Throughout this document, values are a machine-learned model's estimates of what the named functional would produce, not calculations or measurements. Some random noise has been added.

Within ML-estimated r2SCAN, the relaxed separation work (lower of the values for leaving the impurity on the film or on the substrate) for an overlayer of Ru(0001) on rutile-type RuO2(110) with 6.8 atoms of Cl per square nanometre at the buried interface (remark: not checked against measurements) comes to 0.3 J/m2.
Property: relaxed interfacial work of separation; system: the Bi(0001)/B-ended ZrB2(0001) (aluminium diboride structure) stack with 1.2e15 Cl atoms per square centimetre between the layers (remark: this method has passed no lab check, and failed one on pairs that react); ML-estimated r2SCAN+rVV10 value: 1.14 J/m2.
Method: ML-estimated r2SCAN; property: energy of segregation (dopant at the optimal interface site minus dopant in the semiconductor); structure: the Te-on-Ge substitution where Lu5Si3 meets Ge(001) (remark: an idealized interface); value: -2.9 eV.
The interfacial segregation energy (energy at the preferred interface site, taking the semiconductor interior as zero) that ML-estimated r2SCAN assigns to an interface between ZrOs and Si(001) containing the Mn interstitial (remark: an idealized interface) is -1.48 eV.
